Surrogate-model predictions

[estimated r2SCAN+rVV10] YSb(100) (Fm-3m)/V(110) (Im-3m): work of separation = 2.58 J/m²
[estimated r2SCAN+rVV10] TiSi2(001) (Fddd)/CuAl(001) (C2/m): work of separation = 2.87 J/m²
[estimated r2SCAN+rVV10] I4/mmm BaO2(001) on Cmcm InPO4(011): work of separation = 0.63 J/m²
[estimated r2SCAN+rVV10] Zn(0001) (P6_3/mmc)/Mo3Si(111) (Pm-3n): work of separation = 3.3 J/m²
[estimated r2SCAN+rVV10] R-3 MgPdF6(11-20) on P42/mnm TiO2(101): work of separation = 0.83 J/m²
[estimated r2SCAN+rVV10] NbB2(0001) (P6/mmm)/CaTe(100) (Fm-3m) (remark: this method failed a lab check: work of separation): work of separation = 1.43 J/m²
[estimated r2SCAN+rVV10] Ba2ZnAs2(010) (Ibam)/YVO4(100) (I4_1/amd): work of separation = 0.71 J/m²
[estimated r2SCAN+rVV10] Fe2B(101) (I4/mcm)/Ru5Si3(010) (Pbam): work of separation = 4.51 J/m²
[estimated r2SCAN+rVV10] Ta3Al2C(100) (P4_132)/ScNi2(110) (Fd-3m): work of separation = 4.44 J/m²
[estimated r2SCAN+rVV10] SiTe2(10-10) (P-3m1)/NdNbO4(22-1) (C2/c) (remark: this method failed a lab check: work of separation): work of separation = 0.53 J/m²
[estimated r2SCAN+rVV10] HgIn(01-12) (R-3m)/YB12(100) (Fm-3m): work of separation = 1.55 J/m²
[estimated r2SCAN+rVV10] Rh(111) bonded to polar orthorhombic hafnia-type ZrO2(100) (remark: this method failed a lab check: a work of adhesion's change between two substrates): work of separation = 1.6 J/m²